Task: estimate the ML model of a dielectric-dependent hybrid + spin-orbit coupling result for β-Al0.75In0.5Ga0.75O3/β-(Al0.75In0.25)2O3 grown on β-Al0.5Ga1.5O3(001) (remark: this method failed a lab check).
Answer: conduction band offset (β-Al1.5In0.5O3 relative to β-Al0.75In0.5Ga0.75O3) 0.80 eV

Task: estimate the ML model of a dielectric-dependent hybrid + spin-orbit coupling result for PbTiO3/PbSn0.75Ti0.25O3 on SrSnO3(001) (remark: this method failed a lab check).
Answer: conduction band offset (PbSn0.75Ti0.25O3 relative to PbTiO3) 0.65 eV

Q: What does an ML model of a dielectric-dependent hybrid + spin-orbit coupling give for β-(Al0.25Ga0.75)2O3/β-Al1.25In0.25Ga0.5O3 grown on β-Al0.5In0.5GaO3(010) (remark: this method failed a lab check)?
A: The conduction band offset (β-Al1.25In0.25Ga0.5O3 relative to β-Al0.5Ga1.5O3) is 0.29 eV.

Q: What does an ML model of a dielectric-dependent hybrid + spin-orbit coupling give for β-Al1.5Ga0.5O3/β-AlIn0.25Ga0.75O3 on β-Al0.75In0.5Ga0.75O3(001) (remark: this method failed a lab check)?
A: The conduction band offset (β-AlIn0.25Ga0.75O3 relative to β-Al1.5Ga0.5O3) is -0.67 eV.

Q: What does an ML model of a dielectric-dependent hybrid + spin-orbit coupling give for β-(Al0.625Ga0.375)2O3/β-Ga2O3 grown on β-Al1.5Ga0.5O3(010) (remark: this method failed a lab check)?
A: The conduction band offset (β-Ga2O3 relative to β-Al1.25Ga0.75O3) is -1.42 eV.

Task: estimate the ML model of a dielectric-dependent hybrid + spin-orbit coupling result for YAl0.25In0.75O3/LaAl0.5Lu0.5O3 on LaGaO3(001) (remark: this method failed a lab check).
Answer: conduction band offset (LaAl0.5Lu0.5O3 relative to YAl0.25In0.75O3) 1.25 eV

Q: What does an ML model of a dielectric-dependent hybrid + spin-orbit coupling give for β-AlGaO3/β-AlIn0.25Ga0.75O3 grown on β-Al1.5Ga0.5O3(−201) (remark: this method failed a lab check)?
A: The conduction band offset (β-AlIn0.25Ga0.75O3 relative to β-AlGaO3) is -0.32 eV.

Task: estimate the ML model of a dielectric-dependent hybrid + spin-orbit coupling result for AgNbO3/SrZr0.25Ti0.75O3 grown on K0.5Na0.5NbO3(001) (remark: this method failed a lab check).
Answer: conduction band offset (SrZr0.25Ti0.75O3 relative to AgNbO3) 0.67 eV

Task: estimate the ML model of a dielectric-dependent hybrid + spin-orbit coupling result for β-Al1.25In0.5Ga0.25O3/β-Al0.25In0.25Ga1.5O3 grown on β-Al1.25In0.25Ga0.5O3(001) (remark: this method failed a lab check).
Answer: conduction band offset (β-Al0.25In0.25Ga1.5O3 relative to β-Al1.25In0.5Ga0.25O3) -0.40 eV

Task: estimate the ML model of a dielectric-dependent hybrid + spin-orbit coupling result for PbHf0.5Ge0.5O3/K0.5Ag0.5TaO3 grown on BaTiO3(001) (remark: this method failed a lab check).
Answer: conduction band offset (K0.5Ag0.5TaO3 relative to PbHf0.5Ge0.5O3) -0.19 eV

Task: estimate the ML model of a dielectric-dependent hybrid + spin-orbit coupling result for Sr0.5Pb0.5SnO3/PbHf0.5Ti0.5O3 on LaScO3(001) (remark: this method failed a lab check).
Answer: conduction band offset (PbHf0.5Ti0.5O3 relative to Sr0.5Pb0.5SnO3) 0.30 eV

Task: estimate the ML model of a dielectric-dependent hybrid + spin-orbit coupling result for La0.5Bi0.5Al0.25Sc0.75O3/AgTaO3 on LaInO3(001) (remark: this method failed a lab check).
Answer: conduction band offset (AgTaO3 relative to La0.5Bi0.5Al0.25Sc0.75O3) -0.54 eV

Task: estimate the ML model of a dielectric-dependent hybrid + spin-orbit coupling result for PbTiO3/Y0.5Bi0.5ScO3 grown on SrTiO3(001) (remark: this method failed a lab check).
Answer: conduction band offset (Y0.5Bi0.5ScO3 relative to PbTiO3) 1.70 eV

Q: What does an ML model of a dielectric-dependent hybrid + spin-orbit coupling give for β-AlIn0.25Ga0.75O3/β-Al1.25In0.25Ga0.5O3 grown on β-Al0.75In0.5Ga0.75O3(010) (remark: this method failed a lab check)?
A: The conduction band offset (β-Al1.25In0.25Ga0.5O3 relative to β-AlIn0.25Ga0.75O3) is 0.12 eV.

Q: What does an ML model of a dielectric-dependent hybrid + spin-orbit coupling give for LaScO3/LaIn0.5Lu0.5O3 grown on La0.5Bi0.5LuO3(001) (remark: this method failed a lab check)?
A: The conduction band offset (LaIn0.5Lu0.5O3 relative to LaScO3) is 0.06 eV.

Q: What does an ML model of a dielectric-dependent hybrid + spin-orbit coupling give for BaSnO3/SrHfO3 on BiIn0.5Y0.5O3(001) (remark: this method failed a lab check)?
A: The conduction band offset (SrHfO3 relative to BaSnO3) is 3.31 eV.

Task: estimate the ML model of a dielectric-dependent hybrid + spin-orbit coupling result for Ba0.5Pb0.5Sn0.5Ti0.5O3/Ca0.5Pb0.5Sn0.5Zr0.5O3 grown on SrHfO3(001) (remark: this method failed a lab check).
Answer: conduction band offset (Ca0.5Pb0.5Sn0.5Zr0.5O3 relative to Ba0.5Pb0.5Sn0.5Ti0.5O3) 1.03 eV

Q: What does an ML model of a dielectric-dependent hybrid + spin-orbit coupling give for PbSnO3/BaZr0.75Ti0.25O3 grown on Ba0.5Ca0.5HfO3(001) (remark: this method failed a lab check)?
A: The conduction band offset (BaZr0.75Ti0.25O3 relative to PbSnO3) is 0.63 eV.

Task: estimate the ML model of a dielectric-dependent hybrid + spin-orbit coupling result for Ba0.5Sr0.5HfO3/KTaO3 grown on SrTiO3(001) (remark: this method failed a lab check).
Answer: conduction band offset (KTaO3 relative to Ba0.5Sr0.5HfO3) -2.07 eV

Task: estimate the ML model of a dielectric-dependent hybrid + spin-orbit coupling result for PbHf0.5Ti0.5O3/KNbO3 grown on PbHf0.5Ti0.5O3(001) (remark: this method failed a lab check).
Answer: conduction band offset (KNbO3 relative to PbHf0.5Ti0.5O3) -1.14 eV

Task: estimate the ML model of a dielectric-dependent hybrid + spin-orbit coupling result for NaTa0.5Nb0.5O3/La0.5Bi0.5Al0.5Ga0.5O3 on SrTiO3(001) (remark: this method failed a lab check).
Answer: conduction band offset (La0.5Bi0.5Al0.5Ga0.5O3 relative to NaTa0.5Nb0.5O3) 0.73 eV

Task: estimate the ML model of a dielectric-dependent hybrid + spin-orbit coupling result for SrTiO3/NaTaO3 grown on Sr0.5Pb0.5ZrO3(001) (remark: this method failed a lab check).
Answer: conduction band offset (NaTaO3 relative to SrTiO3) 0.26 eV

Q: What does an ML model of a dielectric-dependent hybrid + spin-orbit coupling give for β-Al0.5In0.25Ga1.25O3/β-Al1.5In0.25Ga0.25O3 grown on β-Al0.75Ga1.25O3(001) (remark: this method failed a lab check)?
A: The conduction band offset (β-Al1.5In0.25Ga0.25O3 relative to β-Al0.5In0.25Ga1.25O3) is 0.71 eV.

Task: estimate the ML model of a dielectric-dependent hybrid + spin-orbit coupling result for β-Al0.75Ga1.25O3/β-Al1.25In0.5Ga0.25O3 on β-Al0.25In0.5Ga1.25O3(001) (remark: this method failed a lab check).
Answer: conduction band offset (β-Al1.25In0.5Ga0.25O3 relative to β-Al0.75Ga1.25O3) -0.02 eV